compound, symmetry, case, functional, remark, result
Sb0.35S0.34Si0.11Ge0.1Te0.1 glass, -, -, ML-HSE06, a learned potential made the glass, estimated gap without tail states 1.72 eV
KCuFe2Cl8, P-3, -, ML-r²SCAN+U+rVV10, -, hole mass 13.2 m_e
cubic CuI (110) on top of CaSO4 (100), -, -, ML-r²SCAN+rVV10 with HSE06 band edges, -, valence offset (film less substrate) 3.65 eV
Na (110)/fluorite-type BaF2 (110) stack, -, -, ML-r²SCAN+rVV10 with HSE06 band edges, -, electron barrier 1.76 eV
rhombohedral TiCd, R-3m, -, ML-r²SCAN+rVV10, -, bulk modulus 94 GPa
Nb3Te (100)/In4Te3 (010) contact, -, -, ML-r²SCAN+rVV10 with HSE06 band edges, this method failed a lab check, electron barrier 0.25 eV
Ho3TlC, Pm-3m, (110) surface, ML-r2SCAN, -, surface energy 1.44 J/m2
LaBiOx glass (La:Bi = 72:28), -, -, ML-r²SCAN+rVV10, a learned potential made the glass, formation energy -2.99 eV/atom